Estimates, from a fitted model

Columns: ML-estimated band gap E_g [electronvolts]; ML-estimated modulus of elasticity [GPa]
Na$_{7}$Nd$_{3}$Cr$_{4}$Cd$_{3}$O$_{23}$ | 2.4, 71
VFeTe2O6 | 2.2, 81
Cs$_{3}$Cl$_{2}$ | 3.7, 11.4
Gd$_{2}$FeGaO$_{6}$ | 2.6, 210
TiBeO$_{3}$ | 3.9, 287
B$_{2}$Te$_{3}$ (Cc) | 1.5, 45.5
Ca$_{2.5}$Ba$_{0.5}$Ru$_{2}$O$_{7}$ (Cmc2$_{1}$) | 0.36, 151
Rb$_{3}$Hg$_{2}$In$_{3}$Te$_{8}$ | 1.4, 25.7
Nb₀.₀₅Ta₀.₉₅AgN₂ | 1.8, 156
Sc$_{0.22}$Ga$_{0.78}$NO$_{0.05}$ | 3.6, 228
AsOsSe | 1.0, 260
KTl$_{3}$SnI$_{2}$O$_{8}$ | 3.2, 41.6
AgInGeSe$_{4}$ (I$\bar{4}$) | 1.7, 42.5
LaBiTeSeO (P4/nmm) | 0.27, 66
MnS0.4O0.6 | 2.9, 110
Cs$_{3}$Sb$_{0.1}$Bi$_{1.9}$Cl$_{9}$ | 3.1, 18.6
Zn$_{2.52}$Mn$_{0.48}$O$_{4}$ | 1.9, 119
Ba$_{2}$Gd$_{4}$Ta$_{2}$GeO$_{15}$ | 4.6, 175
NaYSe2O8 | 4.9, 89
RbAlZn$_{2}$Br$_{2}$O$_{3}$ | 5.7, 40.7
SnGe$_{3}$Te$_{2.4}$S$_{1.6}$ | 0.67, 39.5
Ba$_{3}$Tm$_{2}$O$_{5}$Cl$_{1.24}$Br$_{0.76}$ | 5.1, 86
Al$_{0.64}$La$_{0.026}$Sm$_{0.104}$B$_{0.23}$N | 4.4, 241
Se5N3 | 2.0, 23.8
Sr$_{6}$LiFe$_{5}$Cl$_{4}$O$_{12}$ | 2.1, 98
Tl$_{4}$Sb$_{2}$O$_{5}$ | 2.2, 28.4
CsSn$_{0.25}$Ba$_{0.75}$F$_{3}$ (Pm$\bar{3}$m) | 6.1, 37.4
Na$_{2}$In$_{2}$Ga$_{2}$Te$_{7}$ | 1.5, 26.8
La1.8Bi0.2S3 | 2.1, 87
NiC$_{2}$(ON)$_{2}$ | 3.4, 66
ErScO$_{3}$ | 5.9, 230
Ti2Hg3I6Cl8 | 1.8, 18.7